Q: What does ML-r2SCAN+rVV10 give for Ga and Te on each other's sites in Ga2TeSe2 (I41md) (charge: 0)?
A: The E_f (close antisite pair) is 4.17 eV.

Q: What does ML-r2SCAN+rVV10 give for a pair of Mn_S and S_Mn antisite defects in hexagonal MnS2 (P63/mmc, hexagonal) (charge: 0)?
A: The E_f (close antisite pair) is 4.69 eV.

Task: estimate the ML-DFT-r2SCAN result for a pair of Cu_Ge and Ge_Cu antisite defects in cubic GeCu (Pm-3m, cubic) (charge: 0).
Answer: E_f (close antisite pair) 0.53 eV

Q: What does ML-DFT-r2SCAN give for a pair of Cl_La and La_Cl antisite defects in monoclinic Ta2La2O7Cl2 (C2/m, monoclinic) (charge: 0)?
A: The E_f (close antisite pair) is 7.83 eV.

Task: estimate the ML-DFT-r2SCAN result for a pair of La_Ti and Ti_La antisite defects in tetragonal TiLaGe (P4/nmm, tetragonal) (charge: 0).
Answer: E_f (close antisite pair) 2.52 eV

Q: What does ML-r2SCAN+rVV10 give for a pair of P_Se and Se_P antisite defects in cubic Mg4P2Se (Fd-3m, cubic) (charge: 0)?
A: The E_f (close antisite pair) is 0.46 eV.

Q: What does ML-DFT-r2SCAN give for a pair of Ni_Co and Co_Ni antisite defects in monoclinic Be8Ni4Co (P2/m, monoclinic) (charge: 0)?
A: The E_f (close antisite pair) is -0.15 eV.

Task: estimate the ML-DFT-r2SCAN result for a pair of Si_Ni and Ni_Si antisite defects in monoclinic Ni6Si5 (P21/m, monoclinic) (charge: 0).
Answer: E_f (close antisite pair) 1.89 eV

Task: estimate the ML-DFT-r2SCAN result for a pair of Na_In and In_Na antisite defects in trigonal Ir4In6Eu4Na12O17 (P-3m1, trigonal) (charge: 0).
Answer: E_f (close antisite pair) 0.80 eV

Task: estimate the ML-DFT-r2SCAN result for a pair of Zr_Nb and Nb_Zr antisite defects in rhombohedral Nb2ZrC2 (R3m, rhombohedral) (charge: 0).
Answer: E_f (close antisite pair) 0.01 eV

Task: estimate the ML-r2SCAN+rVV10 result for a pair of S_Te and Te_S antisite defects in hexagonal GeTeS (P-6m2, hexagonal) (charge: 0).
Answer: E_f (close antisite pair) -0.22 eV

Q: What does ML-DFT-r2SCAN give for a pair of Cd_Ta and Ta_Cd antisite defects in hexagonal Cd2Ta (P6/mmm, hexagonal) (charge: 0)?
A: The E_f (close antisite pair) is 1.52 eV.

Q: What does ML-DFT-r2SCAN give for a pair of Si_Ca and Ca_Si antisite defects in rhombohedral CaSi2 (R-3m, rhombohedral) (charge: 0)?
A: The E_f (close antisite pair) is 4.25 eV.

Task: estimate the ML-DFT-r2SCAN result for a pair of Hf_Ti and Ti_Hf antisite defects in tetragonal ordered Hf0.5Ti0.5C (I41/amd, tetragonal) (charge: 0).
Answer: E_f (close antisite pair) 0.07 eV

Q: What does ML-DFT-r2SCAN give for a pair of C_W and W_C antisite defects in rhombohedral WTa4C5 (R-3m, rhombohedral) (charge: 0)?
A: The E_f (close antisite pair) is 11.12 eV.

Q: What does ML-DFT-r2SCAN give for a pair of Si_Pd and Pd_Si antisite defects in rhombohedral Pd12Ba7Si12 (R-3m, rhombohedral) (charge: 0)?
A: The E_f (close antisite pair) is 0.82 eV.